hexagonal NiSb (0001) on a rhombohedral InSe (0001) substrate by ML-r2SCAN+rVV10 with HSE06 band edges (remark: this method failed a lab check) -> electron injection barrier 0.15 eV
Li3Zr16Sc3 (Pm) by ML-DFT-r2SCAN -> plasma frequency 1.81 eV